Machine-learning estimates, not calculations

compound & functional & remark & work of interfacial separation per unit area [J/m^2] \\
\hline
Na(110) on TaC(001) (rock salt structure) & estimated r2SCAN+rVV10 & this method has passed no lab check, and failed one on pairs that react & 0.93 \\